Machine-learning estimates, not calculations

ML-HSE06 predicts that O-site C complexed with a Co interstitial defect in monoclinic hafnium oxide (remark: shallow levels aren't counted) has an E(8+/6+) - E_VBM of 1.55 eV.

ML-predicted HSE06 gives Ni on C's site next to interstitial C in 4H-SiC [P63mc] (remark: shallow levels aren't counted) an E(2+/+) - E_VBM of 1.06 eV.